Machine-learning estimates, not calculations

1. 4H-SiC, interstitial Li paired with Au at the Si position (Li_i–Au_Si): ML-DFT-HSE06 (remark: shallow levels aren't counted) E(0/+1) - E_VBM 0.3 eV
2. hafnium oxide HfO2 (space group Pca21), Cu_i diffusion, polar orthorhombic, 1- charge state: ML-estimated DFT-r2SCAN migration barrier 1.01 eV
3. wurtzite GaN (space group P63mc), Sn on Ga's site next to interstitial N: estimated DFT-HSE06 pairing energy (isolated defects minus complex) for neutral defects 1.28 eV
4. ZrO2 (space group P42/nmc), Mn migration by the interstitial mechanism, tetragonal, charge +4: ML-DFT-HSE06 migration barrier 2.34 eV